Predictions of a model fitted to DFT for known or invented materials.

Task: estimate the ML-r²SCAN with HSE06's shift result for Bi-Ge glass (23 at.% Ge, balance Bi) (remark: a learned potential made the glass; this method failed a lab check).
Answer: estimated Tauc gap energy E<sub>T</sub> 0.72 eV

Q: What does ML-r²SCAN with HSE06's shift give for amorphous Si12Te79S9 (remark: a learned potential made the glass; this method failed a lab check)?
A: The estimated Tauc gap energy E<sub>T</sub> is 0.65 eV.

Q: What does ML-r²SCAN with HSE06's shift give for Se-Ge-Ga glass (36 at.% Ge and 20 at.% Ga, balance Se) (remark: a learned potential made the glass; this method failed a lab check)?
A: The estimated Tauc gap energy E<sub>T</sub> is 0.83 eV.

Task: estimate the ML-r²SCAN with HSE06's shift result for Hf-Si-Zr-O glass (cation ratio Hf:Si:Zr = 68:25:7) (remark: a learned potential made the glass; this method failed a lab check).
Answer: estimated Tauc gap energy E<sub>T</sub> 5.61 eV

Task: estimate the ML-r²SCAN with HSE06's shift result for silicon zirconium phosphorus oxide glass (Zr/(Si+Zr+P) = 0.21, P/(Si+Zr+P) = 0.09) (remark: a learned potential made the glass; this method failed a lab check).
Answer: estimated Tauc gap energy E<sub>T</sub> 6.05 eV

Task: estimate the ML-r²SCAN with HSE06's shift result for amorphous Ti50Ta34Nb16 oxide (remark: a learned potential made the glass; this method failed a lab check).
Answer: estimated Tauc gap energy E<sub>T</sub> 4.16 eV

Task: estimate the ML-r²SCAN with HSE06's shift result for SiBAlON glass (23 at.% Si, 11.5 at.% B, 3.8 at.% Al, 46.8 at.% O and 14.8 at.% N) (remark: a learned potential made the glass; this method failed a lab check).
Answer: estimated Tauc gap energy E<sub>T</sub> 5.73 eV

Q: What does ML-r²SCAN with HSE06's shift give for Te-Se-Ag glass (16 at.% Se and 12 at.% Ag, balance Te) (remark: a learned potential made the glass; this method failed a lab check)?
A: The estimated Tauc gap energy E<sub>T</sub> is 0.38 eV.

Q: What does ML-r²SCAN with HSE06's shift give for SiMgON glass (29.8 at.% Si, 7.5 at.% Mg, 53.9 at.% O and 8.8 at.% N) (remark: a learned potential made the glass; this method failed a lab check)?
A: The estimated Tauc gap energy E<sub>T</sub> is 5.97 eV.

Task: estimate the ML-r²SCAN with HSE06's shift result for boron gallium silicon oxide glass (Ga/(B+Ga+Si) = 0.17, Si/(B+Ga+Si) = 0.16) (remark: a learned potential made the glass; this method failed a lab check).
Answer: estimated Tauc gap energy E<sub>T</sub> 6.31 eV

Q: What does ML-r²SCAN with HSE06's shift give for amorphous Al70Ti30 oxynitride with 5% N (remark: a learned potential made the glass; this method failed a lab check)?
A: The estimated Tauc gap energy E<sub>T</sub> is 4.13 eV.

Task: estimate the ML-r²SCAN with HSE06's shift result for amorphous Ge59Se38Te3 (remark: a learned potential made the glass; this method failed a lab check).
Answer: estimated Tauc gap energy E<sub>T</sub> 0.55 eV